Estimated by a model fitted to DFT

Calculations on a pair made of Se at the As position and Na at the B position in cubic BAs with ML-HSE06 yield a complex binding energy for Na_B⁰ + Se_As⁺ -> (Na_B-Se_As)⁺ (positive means attraction) of 1.04 eV.
Calculations on a pair made of Cu at an interstitial site and Si at the O position in ferroelectric orthorhombic HfO2 with estimated HSE06 yield a complex binding energy for Si_O⁶⁺ + Cu_i⁺ -> (Si_O-Cu_i)⁷⁺ (positive means attraction) of -0.42 eV.
Calculations on a pair made of F at an interstitial site and Co at an interstitial site in Si with estimated HSE06 (remark: shallow levels aren't counted) yield a (2+/0) defect level above the top of the valence band of 0.26 eV.
Calculations on migration of the F_Si–V_Si pair in 3C-SiC [F-43m, no. 216] (1+ charge state) with ML-predicted r2SCAN yield a migration barrier of 6.83 eV.
With estimated HSE06, we obtain for a pair made of W at the Mo position and Ag at the Mo position in molybdenite (MoS2) [P6_3/mmc, no. 194] a complex binding energy for Fermi level at the conduction band minimum (positive means attraction) of -0.13 eV.
With estimated HSE06, we obtain for Ta on Zn's site next to interstitial Ga in InGaZnO4 [P2/m] (an ordered alloy) a complex binding energy for neutral defects (positive means attraction) of 0.37 eV.
With ML-HSE06, we obtain for a pair made of Na at an interstitial site and Mg at the Al position in AlN a complex binding energy for Mg_Al⁰ + Na_i⁺ -> (Mg_Al-Na_i)⁺ (positive means attraction) of 0.3 eV.
Calculations on a pair made of C at the Si position and C at the Si position in beta-Si3N4 with ML-HSE06 (remark: shallow levels aren't counted) yield a (−/2−) defect level above the top of the valence band of 3.8 eV.
With estimated HSE06, we obtain for a pair made of Cu at an interstitial site and Si at the Sn position in tetragonal rutile SnO2 a complex binding energy for Si_Sn⁰ + Cu_i⁺ -> (Si_Sn-Cu_i)⁺ (positive means attraction) of 0.68 eV.
With estimated HSE06, we obtain for a pair made of Na at the Ga position and In at the Ga position in GaN (remark: shallow levels aren't counted) a (0/−) defect level below the bottom of the conduction band of 2.58 eV.
With ML-HSE06, we obtain for a pair made of Zn at the Ga position and Be at the In position in CuAu-I ordered GaInAs2 (ordered arrangement of the alloy atoms) a complex binding energy for neutral defects (positive means attraction) of -0.27 eV.
Calculations on diffusion of interstitial Y in bixbyite In2O3 [Ia-3, no. 206] (3+ charge state) with ML-predicted r2SCAN yield a migration barrier of 1.71 eV.
With ML-HSE06, we obtain for Sr migration by the vacancy mechanism in Al2O3 [R-3c] (corundum, on Al's site, paired with a vacancy of Al, charge -4) a migration barrier of 2.65 eV.
With estimated HSE06, we obtain for Ca on Y's site next to Na on Y's site in cubic Y2O3 [Ia-3] (remark: shallow levels aren't counted) a (−/2−) defect level below the bottom of the conduction band of 4.15 eV.
With estimated HSE06, we obtain for a pair made of Ti at the Zn position and In at the Zn position in ZnSe (remark: shallow levels aren't counted) a (2+/+) defect level above the top of the valence band of 1.23 eV.
With estimated HSE06, we obtain for a pair made of Ta at the Sr position and Mg at the Ti position in antiferrodistortive TiSrO3 a complex binding energy for neutral defects (positive means attraction) of 5.38 eV.
With estimated r2SCAN, we obtain for C migration by the vacancy mechanism in Ta [Im-3m] (bcc, on Ta's site, paired with a vacancy of Ta) a migration barrier of 1.6 eV.
Calculations on a pair made of Ge at the Zr position and B at the Zr position in m-ZrO2 with ML-estimated HSE06 yield a complex binding energy for B_Zr⁺ + Ge_Zr⁺ -> (B_Zr-Ge_Zr)²⁺ (positive means attraction) of 0.73 eV.
With ML-predicted HSE06, we obtain for a pair made of Na at an interstitial site and a substitutional F dopant in diamond (C) a complex binding energy for F_C⁻ + Na_i⁺ -> (F_C-Na_i)⁰ (positive means attraction) of 3.56 eV.
Calculations on a pair made of W at the Si position and Ga at the Si position in Si2N2O [Cmc2_1, no. 36] with surrogate HSE06 (remark: shallow levels aren't counted) yield a (0/−) defect level below the bottom of the conduction band of 2.9 eV.
Calculations on a pair made of Cu at an interstitial site and K at the Si position in zircon (ZrSiO4) with estimated HSE06 (remark: shallow levels aren't counted) yield a (−/2−) defect level above the top of the valence band of 3.37 eV.
Calculations on diffusion of interstitial N in rhombohedral TaLiO3 [R3c, no. 161] (1+ charge state) with surrogate r2SCAN yield a migration barrier of 1.19 eV.
With ML-estimated HSE06, we obtain for a pair made of S at the O position and Ge at the La position in rhombohedral perovskite AlLaO3 a complex binding energy for Ge_La³⁻ + S_O⁰ -> (Ge_La-S_O)³⁻ (positive means attraction) of 1.02 eV.
With estimated HSE06, we obtain for C on O's site next to S on O's site in α-quartz GeO2 [P3121] a complex binding energy for C_O²⁻ + S_O⁰ -> (C_O-S_O)²⁻ (positive means attraction) of 1.06 eV.
With ML-HSE06, we obtain for a pair made of Ni at an interstitial site and Se at the O position in monoclinic Ga2O3 (remark: shallow levels aren't counted) a (6+/4+) defect level above the top of the valence band of 0.18 eV.
Calculations on a pair made of Li at an interstitial site and Li at an interstitial site in alpha-quartz SiO2 [P3_221, no. 154] with ML-predicted HSE06 (remark: shallow levels aren't counted) yield a (2+/0) defect level above the top of the valence band of 4.97 eV.
Calculations on diffusion of interstitial Ni in ordered zinc-blende SiGe [F-43m, no. 216] (neutral charge state) with ML-estimated r2SCAN yield a migration barrier of 0.57 eV.
Calculations on diffusion of interstitial Pd in garnet Al5Y3O12 [Ia-3d, no. 230] (2+ charge state) with surrogate r2SCAN yield a migration barrier of 0.9 eV.
With ML-estimated r2SCAN, we obtain for Pd migration by the interstitial mechanism in Sc2O3 [Ia-3] (bixbyite, charge +3) a migration barrier of 1.86 eV.
With ML-estimated HSE06, we obtain for a pair made of Se at the As position and P at the As position in GaAs a complex binding energy for P_As⁰ + Se_As⁺ -> (P_As-Se_As)⁺ (positive means attraction) of -0.01 eV.
With ML-HSE06, we obtain for Mg on La's site next to Te on O's site in hexagonal La2O3 [P-3m1] a complex binding energy for Fermi level in the middle of the gap (positive means attraction) of 1.11 eV.
Calculations on Cl on N's site next to Li on B's site in h-BN [P63/mmc] with ML-estimated HSE06 (remark: shallow levels aren't counted) yield a (+/0) defect level above the top of the valence band of 2.28 eV.